{"compound": "crystalline Tc3Zr/ZrO2 gate stack, with 4.5 interfacial O atoms per nm²", "method": "ML-r2SCAN", "remark": "a learned potential made the glass", "unrelaxed work of separation [J/m²]": 3.7}
{"compound": "crystalline TaNb/Al2O3 gate stack", "method": "ML-r2SCAN", "remark": "a learned potential made the glass", "unrelaxed work of separation [J/m²]": 3.3}
{"compound": "Lu3Sc/Al2O3 gate stack", "method": "ML-r2SCAN", "remark": "a learned potential made the glass", "unrelaxed work of separation [J/m²]": 4.5}
{"compound": "crystalline HfMoC2/HfSiO4 gate stack", "method": "ML-r2SCAN", "remark": "a learned potential made the glass", "unrelaxed work of separation [J/m²]": 1.3}
{"compound": "Bi3Ni/HfO2 gate stack, with 2 interfacial O atoms per nm²", "method": "ML-r2SCAN", "remark": "a learned potential made the glass", "unrelaxed work of separation [J/m²]": 1.1}
{"compound": "crystalline Ir on amorphous HfSiO4", "method": "ML-r2SCAN", "remark": "a learned potential made the glass", "unrelaxed work of separation [J/m²]": 0.7}
{"compound": "BeV/Al2O3 gate stack", "method": "ML-r2SCAN", "remark": "a learned potential made the glass", "unrelaxed work of separation [J/m²]": 2.6}
{"compound": "V/SiO2 gate stack", "method": "ML-r2SCAN", "remark": "a learned potential made the glass", "unrelaxed work of separation [J/m²]": 2.7}